crystal & symmetry & functional & static dielectric constant \\
\hline
Ca2InRh3O8 & R3m & ML-r2SCAN and HSE06 & 10.8 \\
BaLa2Be4O13 & P-1 & ML-r2SCAN & 12.3 \\
trigonal Bi$_{2}$W$_{4}$O$_{15}$ & P3 & ML-r2SCAN+U+rVV10, with HSE06's ε∞ & 26.7 \\
monoclinic Nd$_{2}$SrTiO$_{6}$ & P2$_{1}$/c & ML-r2SCAN & 31.4 \\